Surrogate-model predictions

compound, method, remark, work per unit area to separate the interface into two free surfaces [J/m^2]
P4/mmm MnGa(001) on P4/mbm Hf3Si2(111), ML-predicted r²SCAN+rVV10, -, 3.46
R-3m Pt3Te4(0001) on I-42d CuAlS2(110), ML-predicted r²SCAN+rVV10, this method failed a lab check: work of separation, 0.31
FeSn(10-10) [P6/mmm] deposited on MgF2(101) [P4_2/mnm], ML-predicted r²SCAN+rVV10, this method failed a lab check: work of separation, 0.42
P4132 Nb3Al2C(110) on R-3m SrCN2(01-12), ML-predicted r²SCAN+rVV10, this method failed a lab check: work of separation, 1.11